| Compound | Method | Remark | Material density [g/cm³] |
|---|---|---|---|
| amorphous Si78Ti22 oxide | ML-r2SCAN+rVV10 | a learned potential made the glass | 2.42 |
| glassy Zr0.5Ta0.42Ti0.08Ox | ML-r2SCAN+rVV10 | a learned potential made the glass | 6.50 |
| amorphous Co67Fe13B12Zr8 | ML-r2SCAN meta-GGA | a learned potential made the glass | 8.18 |
| glassy La0.47Ta0.37Hf0.16Ox | ML-r2SCAN+rVV10 | a learned potential made the glass | 7.44 |
| glassy BaSrOx (Ba:Sr = 71:29) | ML-r2SCAN+rVV10 | a learned potential made the glass | 5.23 |
| glassy Hf0.68Al0.26Ba0.06Ox | ML-r2SCAN+rVV10 | a learned potential made the glass | 7.86 |
| glassy silicon aluminum lanthanum oxynitride (Si0.68Al0.19La0.13O1.249N0.394) | ML-r2SCAN+rVV10 | a learned potential made the glass | 3.28 |
| glassy Ga–As–Te–S (53 at.% Ga, 15 at.% As, 21 at.% Te and 11 at.% S) | ML-r2SCAN+rVV10 | a learned potential made the glass | 5.09 |
| amorphous Ta55Ba26Nb19 oxide | ML-r2SCAN+rVV10 | a learned potential made the glass | 6.49 |
| glassy Ge0.43Mg0.25Sr0.19Sn0.13Ox | ML-r2SCAN+rVV10 | a learned potential made the glass | 4.55 |
| glassy Si0.39Ga0.32Zr0.16B0.13Ox | ML-r2SCAN+rVV10 | a learned potential made the glass | 3.42 |
| amorphous As38S27Se35 | ML-r2SCAN+rVV10 | a learned potential made the glass | 3.84 |
| glassy Y0.66Al0.16Zr0.11Hf0.07Ox | ML-r2SCAN+rVV10 | a learned potential made the glass | 5.28 |
| glassy Zr–Ca–Ni–Si (16 at.% Zr, 12 at.% Ca, 3 at.% Ni and 69 at.% Si) | ML-r2SCAN meta-GGA | a learned potential made the glass | 3.82 |
| amorphous Ta84Ag16 oxide | ML-r2SCAN+rVV10 | a learned potential made the glass | 7.82 |
| glassy B0.6Y0.23Ti0.17Ox | ML-r2SCAN+rVV10 | a learned potential made the glass | 3.35 |
| glassy calcium tantalum oxynitride (Ca0.64Ta0.36O0.646N0.596) | ML-r2SCAN+rVV10 | a learned potential made the glass | 5.31 |
| amorphous Ge82Ti18 oxide | ML-r2SCAN+rVV10 | a learned potential made the glass | 3.60 |
| amorphous Ga70Bi20Si10 oxide | ML-r2SCAN+rVV10 | a learned potential made the glass | 5.69 |
| glassy Ge–P–S (17 at.% Ge, 61 at.% P and 22 at.% S) | ML-r2SCAN+rVV10 | a learned potential made the glass | 2.81 |
| amorphous Hf38Ga38Al24 oxide | ML-r2SCAN+rVV10 | a learned potential made the glass | 6.63 |
| glassy Hf0.61Ta0.24Sc0.15Ox | ML-r2SCAN+rVV10 | a learned potential made the glass | 8.45 |
| amorphous Hf93Au7 oxynitride with 35% N | ML-r2SCAN+rVV10 | a learned potential made the glass | 10.02 |
| amorphous Zn55W27In18 oxide | ML-r2SCAN+rVV10 | a learned potential made the glass | 6.30 |